Properties predicted by machine learning (not calculations):

With ML-r²SCAN, we obtain for Cs2Mg2RhSb3O12 (space group P-4) (at T = 300 K) a median phonon group velocity (heat-carrying modes) of 2.39 km/s. Calculations on K3SbS3 (space group P2_13) (at T = 300 K) with ML-r2SCAN+rVV10 yield a median phonon group velocity (heat-carrying modes) of 1.75 km/s. Calculations on Sr3MgTa2O9 (space group P-3m1) (at 300 K) with ML-r²SCAN yield a median phonon group velocity (heat-carrying modes) of 2.79 km/s. Calculations on ZnBaGeO4 (space group P4_122) (at T = 300 K) with ML-r2SCAN+U yield a median phonon group velocity (heat-carrying modes) of 2.52 km/s. Calculations on LiTc(CO3)2 (space group P-1) (at T = 300 K) with ML-r2SCAN+U yield a median phonon group velocity (heat-carrying modes) of 3.26 km/s. With ML-r²SCAN, we obtain for La7InAl7VO24 (space group Pm) (at T = 300 K) a median phonon group velocity (heat-carrying modes) of 3.41 km/s. Calculations on RbKPdTeO5 (space group Pmmn) (at 300 K) with ML-r2SCAN+U yield a median phonon group velocity (heat-carrying modes) of 2.70 km/s. Calculations on Li3GaS3 (space group P2_1/c) (at T = 300 K) with ML-r²SCAN yield a median phonon group velocity (heat-carrying modes) of 2.47 km/s. With ML-r²SCAN, we obtain for AlCdB3P4S (space group R3m) (at T = 300 K) a median phonon group velocity (heat-carrying modes) of 3.89 km/s. Calculations on Ba5MnS6 (space group C2/m) (at 300 K) with ML-r2SCAN+U yield a median phonon group velocity (heat-carrying modes) of 2.13 km/s. Calculations on Bi2MnSbO6 (space group P1) (at T = 300 K) with ML-r2SCAN+U yield a median phonon group velocity (heat-carrying modes) of 2.07 km/s. Calculations on Zr3O3N2 (space group Cm) (at T = 300 K) with ML-r²SCAN yield a median phonon group velocity (heat-carrying modes) of 3.68 km/s. Calculations on Hg3BiAlO6 (space group P2_1/c) (at T = 300 K) with ML-r²SCAN yield a median phonon group velocity (heat-carrying modes) of 1.61 km/s. Calculations on Ti3Co4Bi2Sb2 (space group I4/m) (at T = 300 K) with ML-r²SCAN yield a median phonon group velocity (heat-carrying modes) of 2.37 km/s. Calculations on YbWS4F (space group P2_1/c) (at T = 300 K) with ML-r²SCAN yield a median phonon group velocity (heat-carrying modes) of 1.88 km/s. Calculations on CSc2IrO8 (space group Pm) (at 300 K) with ML-r2SCAN+U yield a median phonon group velocity (heat-carrying modes) of 3.10 km/s. With ML-r2SCAN+U, we obtain for InWO4 (space group C2/c) (at 300 K) a median phonon group velocity (heat-carrying modes) of 2.58 km/s. With ML-r²SCAN, we obtain for PrW3AuO11 (space group Immm) (at T = 300 K) a median phonon group velocity (heat-carrying modes) of 2.07 km/s. Calculations on Sc2Cu2O5 (space group C2/m) (at T = 300 K) with ML-r²SCAN yield a median phonon group velocity (heat-carrying modes) of 3.56 km/s. Calculations on Y(ClO4)3 (space group P6_3/m) (at T = 300 K) with ML-r²SCAN yield a median phonon group velocity (heat-carrying modes) of 2.13 km/s. Calculations on Na3B3WS8 (space group P-1) (at T = 300 K) with ML-r2SCAN+rVV10 yield a median phonon group velocity (heat-carrying modes) of 2.04 km/s. Calculations on Sr6NiBi2O12 (space group C2/m) (at T = 300 K) with ML-r2SCAN+U yield a median phonon group velocity (heat-carrying modes) of 2.70 km/s. Calculations on Pr3Er9Ga4Ni4S28 (space group P6_3) (at T = 300 K) with ML-r²SCAN yield a median phonon group velocity (heat-carrying modes) of 2.29 km/s. With ML-r2SCAN+rVV10, we obtain for ScOCl (space group P-3m1) (at 300 K) a median phonon group velocity (heat-carrying modes) of 3.55 km/s.